# Estimates from a network trained on simulations for real and hypothetical materials

[ML-DFT-r2SCAN] Cu0.55Zr0.45 metallic glass (remark: a learned potential made the glass): formation energy = -0.1 eV/atom
[ML-r2SCAN+rVV10] a-Ta0.91La0.09O2.41 (remark: a learned potential made the glass): formation energy = -3.1 eV/atom
[ML-r2SCAN+rVV10] a-Si0.65H0.16W0.13C0.06 (2.295 g/cc) (remark: a learned potential made the glass): formation energy = 0.2 eV/atom
[ML-r2SCAN+rVV10] a-P0.4Si0.33Hf0.23Ta0.04O2.22 (remark: a learned potential made the glass): formation energy = -2.9 eV/atom
[ML-r2SCAN+rVV10] glassy Se46Ge37In17 (remark: a learned potential made the glass): formation energy = -0.2 eV/atom
[ML-r2SCAN+rVV10] a-Hf0.56Si0.29Mg0.15O1.85 (remark: a learned potential made the glass): formation energy = -3.4 eV/atom
[ML-r2SCAN+rVV10] a-W0.58Si0.42O2.58 (remark: a learned potential made the glass): formation energy = -2.5 eV/atom
[ML-r2SCAN+rVV10] a-Te0.72Sb0.12Ag0.1Ge0.06 (remark: a learned potential made the glass): formation energy = 0.1 eV/atom
[ML-r2SCAN+rVV10] amorphous magnesium silicon yttrium oxynitride (Si/(Mg+Si+Y) = 0.31, Y/(Mg+Si+Y) = 0.16, N/(N+O) = 0.13) (remark: a learned potential made the glass): formation energy = -2.9 eV/atom
[ML-r2SCAN+rVV10] a-Bi0.42S0.35Te0.23 (remark: a learned potential made the glass): formation energy = -0.2 eV/atom
[ML-r2SCAN+rVV10] a-Te0.5Sn0.28P0.22 (remark: a learned potential made the glass): formation energy = 0.0 eV/atom
[ML-r2SCAN+rVV10] a-Al0.64Sr0.27P0.09O1.46 (remark: a learned potential made the glass): formation energy = -3.2 eV/atom
[ML-r2SCAN+rVV10] amorphous zirconium tungsten oxynitride (W/(Zr+W) = 0.21, N/(N+O) = 0.16) (remark: a learned potential made the glass): formation energy = -3.0 eV/atom
[ML-r2SCAN+rVV10] a-S0.82Sb0.11P0.07 (remark: a learned potential made the glass): formation energy = 0.0 eV/atom
[ML-r2SCAN+rVV10] a-ZrGeTeOx (Zr:Ge:Te = 87:7:6) (remark: a learned potential made the glass): formation energy = -3.4 eV/atom
[ML-r2SCAN+rVV10] a-Sn0.45Te0.28Ga0.27 (remark: a learned potential made the glass): formation energy = 0.0 eV/atom
[ML-r2SCAN+rVV10] a-Hf0.47Si0.39Ge0.14 (remark: a learned potential made the glass): formation energy = -0.5 eV/atom
[ML-r2SCAN+rVV10] amorphous silicon calcium oxynitride (Si0.79Ca0.21O0.369N0.948) (remark: a learned potential made the glass): formation energy = -1.7 eV/atom
[ML-DFT-r2SCAN] a-P0.83Co0.1B0.07 (remark: a learned potential made the glass): formation energy = -0.1 eV/atom
[ML-r2SCAN+rVV10] a-Si-C-N-B (22 at.% C, 18 at.% N and 9 at.% B, balance Si, 2.537 g/cc) (remark: a learned potential made the glass): formation energy = -0.1 eV/atom
[ML-r2SCAN+rVV10] a-Hf0.33Zn0.32Ga0.19Si0.16O1.58 (remark: a learned potential made the glass): formation energy = -2.7 eV/atom
[ML-DFT-r2SCAN] Fe0.63Ca0.16Zn0.11B0.1 metallic glass (remark: a learned potential made the glass): formation energy = 0.1 eV/atom
[ML-r2SCAN+rVV10] a-Ge0.51Ti0.27Nb0.18Al0.04O2.07 (remark: a learned potential made the glass): formation energy = -2.4 eV/atom
[ML-r2SCAN+rVV10] amorphous La49Zn26Cu25 oxide (remark: a learned potential made the glass): formation energy = -2.6 eV/atom
[ML-r2SCAN+rVV10] a-La0.27Te0.26Sb0.25Se0.22 (remark: a learned potential made the glass): formation energy = -1.0 eV/atom
[ML-DFT-r2SCAN] Zr0.95B0.05 metallic glass (remark: a learned potential made the glass): formation energy = 0.1 eV/atom
[ML-r2SCAN+rVV10] amorphous Ge8P6Te86 (remark: a learned potential made the glass): formation energy = 0.1 eV/atom
[ML-r2SCAN+rVV10] amorphous Hf60Fe32Si8 oxide (remark: a learned potential made the glass): formation energy = -3.2 eV/atom
[ML-DFT-r2SCAN] a-Fe0.49P0.26Si0.25 (remark: a learned potential made the glass): formation energy = -0.1 eV/atom
[ML-r2SCAN+rVV10] a-Hf0.9Sr0.1O1.9 (remark: a learned potential made the glass): formation energy = -3.7 eV/atom
[ML-r2SCAN+rVV10] a-K0.44Al0.38P0.18O1.24 (remark: a learned potential made the glass): formation energy = -2.8 eV/atom
[ML-DFT-r2SCAN] amorphous Fe54Co33B13 (remark: a learned potential made the glass): formation energy = 0.0 eV/atom